# Approximate values from a learned model for real and hypothetical materials (not first-principles results)

crystal  symmetry  case  theory  remark  result
Al2SiO5  Pnnm  Mg on Al's site, in the growth that favours it most  ML-r2SCAN with HSE06 band edges  further charges may be stable  ΔH_f (E_F = E_VBM + E_g/2) -0.07 eV
monoclinic YSc4N5  C2/m  C interstitial, in the growth that favours it most  ML-r2SCAN with HSE06 band edges  further charges may be stable  ΔH_f (E_F = E_VBM + E_g/2) 3.53 eV
tetragonal Ag2AlBO4  I-4  Mg substituting for Al, in the growth that favours it most  ML-r2SCAN with HSE06 band edges  further charges may be stable  ΔH_f (E_F = E_VBM + E_g/2) 0.50 eV
hexagonal gallium nitride  P6_3mc  Cr substituting for Ga  an ML model of the study of a defect (r2SCAN, against HSE06's band edges)  further charges may be stable  defect formation enthalpy at mid-gap E_F under the growth conditions most favourable to the defect 0.93 eV
TmHO  P-43m  O vacancy, in the growth that favours it most  ML-r2SCAN with HSE06 band edges  further charges may be stable  ΔH_f (E_F = E_VBM + E_g/2) -0.17 eV
tetragonal MgGa2SiAs4  I-42m  Zn substituting for Ga, in the growth that favours it most  ML-r2SCAN with HSE06 band edges  further charges may be stable  ΔH_f (E_F = E_VBM + E_g/2) 0.09 eV
cubic calcium metasilicate  Pm-3m  Si self-interstitial, in the growth that favours it most  ML-r2SCAN with HSE06 band edges  further charges may be stable  ΔH_f (E_F = E_VBM + E_g/2) 6.58 eV
tetragonal K2CoN  I4/mcm  Li interstitial  an ML model of the study of a defect (r2SCAN, against HSE06's band edges)  further charges may be stable  defect formation enthalpy at mid-gap E_F under the growth conditions most favourable to the defect 1.04 eV
triclinic Mn8TePt7Rh16O48  P1  P substituting for O  an ML model of the study of a defect (r2SCAN, against HSE06's band edges)  further charges may be stable  defect formation enthalpy at mid-gap E_F under the growth conditions most favourable to the defect 5.27 eV
Mg2ZnS3  Cc  Sb on S's site  an ML model of the study of a defect (r2SCAN, against HSE06's band edges)  further charges may be stable  defect formation enthalpy at mid-gap E_F under the growth conditions most favourable to the defect 2.02 eV
orthorhombic Ag2GeTeS2  Imm2  Te monovacancy, in the growth that favours it most  ML-r2SCAN+rVV10 with HSE06 band edges  further charges may be stable  ΔH_f (E_F = E_VBM + E_g/2) 1.25 eV
cubic Sr6HfO8  Fm-3m  Sr monovacancy, in the growth that favours it most  ML-r2SCAN with HSE06 band edges  further charges may be stable  ΔH_f (E_F = E_VBM + E_g/2) 0.52 eV